Output of a DFT surrogate for known or invented materials (not calculations)

Calculations on C9H10N2OS in P21 with ML-HSE06 yield a predicted band-gap energy of 4.03 eV.

Calculations on Ba3MgSiAs11 in I-42d with ML-HSE06+D3 yield a predicted band-gap energy of 0.00 eV.

With ML-G0W0 with spin-orbit coupling, we obtain for Bi2Ru4O11 (bismuth ruthenium oxide) in C2/m a predicted band-gap energy of 0.77 eV.

With ML-HSE06, we obtain for Ge4Lu2Te7 in R-3m a predicted band-gap energy of 0.99 eV.

Calculations on BaLaCuSeS2 in Cmcm with ML-HSE06 yield a predicted band-gap energy of 2.16 eV.

With ML-HSE06+D3, we obtain for MgSb2S4 in R-3m a predicted band-gap energy of 1.24 eV.

Calculations on Ca3PbS4 in Pm-3m with ML-HSE06 yield a predicted band-gap energy of 1.60 eV.

Calculations on Pb2(PO4)I in P21/c with ML-HSE06 yield a predicted band-gap energy of 3.77 eV.

Calculations on Ga4Al2Be3S3 (gallium aluminum beryllium sulfide) in Cmc21 with ML-G0W0 with spin-orbit coupling yield a predicted band-gap energy of 0.75 eV.

With ML-GW (G₀W₀@r2SCAN), we obtain for BaSnN2 in P4/nmm a predicted band-gap energy of 1.53 eV.

Calculations on PdSb4 (palladium antimonide) in P-4m2 with ML-HSE06 yield a predicted band-gap energy of 0.00 eV.

With ML-DD-r2SCANH with spin-orbit coupling, we obtain for Ce2Th3O10 (cerium thorium oxide) in P42/n a predicted band-gap energy of 3.89 eV.

Calculations on Cs2Ag3GaSe4 (cesium silver gallium selenide) in Ibam with ML-HSE06 yield a predicted band-gap energy of 2.16 eV.

With ML-HSE06, we obtain for ZnC6H2O4Ni2·2H2O in P-1 a predicted band-gap energy of 4.56 eV.

With ML-G0W0 with spin-orbit coupling, we obtain for PtGe2O6 in C2/c a predicted band-gap energy of 4.04 eV.

Calculations on C14H11N2LaO11 in P-1 with ML-HSE06 yield a predicted band-gap energy of 3.82 eV.

Calculations on Rb3TcN3 (rubidium technetium nitride) in P21/c with ML-HSE06 yield a predicted band-gap energy of 2.29 eV.

Calculations on NdPaO4 in Fd-3m with ML-HSE06 (remark: 4f levels left out) yield a predicted band-gap energy of 4.54 eV.

With ML-HSE06, we obtain for Cu4HgPb3F16 in Cmc21 a predicted band-gap energy of 3.86 eV.

With ML-HSE06, we obtain for RbTb2Ag3Te5 (rubidium terbium silver telluride) in Cmcm (remark: 4f levels left out) a predicted band-gap energy of 1.57 eV.

Calculations on MgGa2GeN4 in Pmn21 with ML-HSE06 yield a predicted band-gap energy of 3.62 eV.

With ML-HSE06, we obtain for Cr3IO6 in R3 a predicted band-gap energy of 2.13 eV.

With ML-HSE06, we obtain for CaBiSe2Br in Pnma a predicted band-gap energy of 2.29 eV.

Calculations on RaAl2S4 (radium aluminum sulfide) in Cccm with ML-HSE06 yield a predicted band-gap energy of 4.77 eV.